Machine-learning estimates, not calculations

We ran surrogate r²SCAN+rVV10 on TiRe(110) with a Ni(110) overlayer and found that its work of separation is 5.36 J m⁻².
We ran surrogate r²SCAN+rVV10 on LaCu2(0001) with an YPd3(111) overlayer and found that its work of separation is 2.83 J m⁻².
When P6/mmm MgB2(10-10) on F-43m BN(100) is calculated with surrogate r²SCAN+rVV10 (remark: this method failed a lab check: work of separation), the work of separation is 4.17 J m⁻².
We ran surrogate r²SCAN+rVV10 on LaSeF(10-14) with a TaSi2(0001) overlayer (remark: this method failed a lab check: work of separation) and found that its work of separation is 1.34 J m⁻².
We ran surrogate r²SCAN+rVV10 on Ta2B(101) with a CuAl2(101) overlayer and found that its work of separation is 4.63 J m⁻².
We ran surrogate r²SCAN+rVV10 on CoAl2O4(100) with a Ni3Se2(10-11) overlayer (remark: this method failed a lab check: work of separation) and found that its work of separation is 1.35 J m⁻².
When Ga(010) on RuO2(100) (rutile structure) is calculated with surrogate r²SCAN+rVV10 (remark: this method has passed no lab check, and failed one on pairs that react), the work of separation is 2.55 J m⁻².
When Sr2Nb2O7(010) with a ZnGa2O4(100) overlayer is calculated with surrogate r²SCAN+rVV10, the work of separation is 0.93 J m⁻².